LaY3Se6 (P21/m, monoclinic), temperature: 300 K | ML-r2SCAN | Wigner coherence term as a percentage of total κL: 9
TeOF3 (Cm, monoclinic), temperature: 300 K | ML-r2SCAN+U+rVV10 | Wigner coherence term as a percentage of total κL: 22
Ca4ZrO6 (R-3c, rhombohedral), temperature: 300 K | ML-r2SCAN | Wigner coherence term as a percentage of total κL: 32
Na4MnSi2S7 (C2), at 300 K | ML-r2SCAN | Wigner coherence term as a percentage of total κL: 31
NaCoPO4 (P21/c), at 300 K | ML-r2SCAN | Wigner coherence term as a percentage of total κL: 26
Sm2O2(CN2) (P-3m1, trigonal), temperature: 300 K | ML-r2SCAN | Wigner coherence term as a percentage of total κL: 3
BeTi2O4 (P21/c, monoclinic), temperature: 300 K | ML-r2SCAN+U | Wigner coherence term as a percentage of total κL: 4
Ca2GeO4 (I41/a), at 300 K | ML-r2SCAN | Wigner coherence term as a percentage of total κL: 13
Sr4MgGe2P6 (Fddd, orthorhombic), temperature: 300 K | ML-r2SCAN | Wigner coherence term as a percentage of total κL: 10
BaFe(CrO4)2 (P-1), at 300 K | ML-r2SCAN+U | Wigner coherence term as a percentage of total κL: 15
V3OF11 (P-1), at 300 K | ML-r2SCAN+U | Wigner coherence term as a percentage of total κL: 21
ZnIn2SnAs4 (I-42m, tetragonal), temperature: 300 K | ML-r2SCAN+rVV10 | Wigner coherence term as a percentage of total κL: 1
NaLi2NbO4 (P1, triclinic), temperature: 300 K | ML-r2SCAN | Wigner coherence term as a percentage of total κL: 17
CsGeO(AsO4) (C2/c, monoclinic), temperature: 300 K | ML-r2SCAN | Wigner coherence term as a percentage of total κL: 11
AlIn22Ga3O39 (Pmn21), at 300 K | ML-r2SCAN | Wigner coherence term as a percentage of total κL: 10
chromium trioxide (P212121, orthorhombic), temperature: 300 K | ML-r2SCAN | Wigner coherence term as a percentage of total κL: 18
SiGe7Te2S14 (P63mc, hexagonal), temperature: 300 K | ML-r2SCAN | Wigner coherence term as a percentage of total κL: 12
K2CdTeS (P3m1, trigonal), temperature: 300 K | ML-r2SCAN+rVV10 | Wigner coherence term as a percentage of total κL: 9
TbI3 (Cmcm, orthorhombic), temperature: 300 K | ML-r2SCAN+rVV10 | Wigner coherence term as a percentage of total κL: 5
CoAl2TiO6 (R3, rhombohedral), temperature: 300 K | ML-r2SCAN+U | Wigner coherence term as a percentage of total κL: 5
NaGeAsS (P3m1, trigonal), temperature: 300 K | ML-r2SCAN+rVV10 | Wigner coherence term as a percentage of total κL: 4
NbOCl3 (P42/mnm), at 300 K | ML-r2SCAN | Wigner coherence term as a percentage of total κL: 7
Ba2In7Bi3Se17 (P2/m), at 300 K | ML-r2SCAN | Wigner coherence term as a percentage of total κL: 40
PbAuO2 (Immm, orthorhombic), temperature: 300 K | ML-r2SCAN | Wigner coherence term as a percentage of total κL: 4
BaCaAgPbSe3S (P1, triclinic), temperature: 300 K | ML-r2SCAN | Wigner coherence term as a percentage of total κL: 24
Sr2Cu3O4F2 (I4/mmm, tetragonal), temperature: 300 K | ML-r2SCAN | Wigner coherence term as a percentage of total κL: 12
Ba3ZrO5 (C2/m, monoclinic), temperature: 300 K | ML-r2SCAN | Wigner coherence term as a percentage of total κL: 28
ScIrO4 (P2/c, monoclinic), temperature: 300 K | ML-r2SCAN | Wigner coherence term as a percentage of total κL: 2
magnesium titanate (R3c, rhombohedral), temperature: 300 K | ML-r2SCAN | Wigner coherence term as a percentage of total κL: 4
Gd2HfO5 (Pnma, orthorhombic), temperature: 300 K | ML-r2SCAN | Wigner coherence term as a percentage of total κL: 8
orthorhombic perovskite erbium aluminate, temperature: 300 K | ML-r2SCAN+U | Wigner coherence term as a percentage of total κL: 5
SmBO3 (Pnma), at 300 K | ML-r2SCAN | Wigner coherence term as a percentage of total κL: 7